Estimated by a model fitted to DFT

crystal  method  remark  interface separation energy [J/m2]
orthorhombic Pd₃B (001)/monoclinic Pb₂O₃ (100) stack  surrogate r²SCAN+rVV10  this method failed a lab check: work of separation  1.42